Machine-learning estimates, not calculations

Calculations on the R-3m PtCoO$_2$(0001)/I4$_1$md TaP(001) interface with estimated r2SCAN+rVV10 yield a work of separation of 7.29 J/m². Calculations on the I-4 Ni$_3$P(100)/Im-3m Ir$_3$Ge$_7$(100) interface with estimated r2SCAN+rVV10 yield a work of separation of 2.99 J/m². With estimated r2SCAN+rVV10, we obtain for the Cmcm BaPd(010)/Pm-3m KHgF$_3$(110) interface (remark: this method failed a lab check: work of separation) a work of separation of 3.03 J/m². Calculations on the P6/mmm LaCu$_2$(10-10)/Im-3m Li(110) interface with estimated r2SCAN+rVV10 yield a work of separation of 1.9 J/m².